| crystal | symmetry | functional | result |
|---|---|---|---|
| Pt2NiAs | P2_1/c, no. 14 | ML-r²SCAN+rVV10 | shear modulus 46 GPa |
| GeMo31S64 | P-6m2, no. 187 | ML-hybrid DFT (HSE06) | estimated band gap 0.2 eV |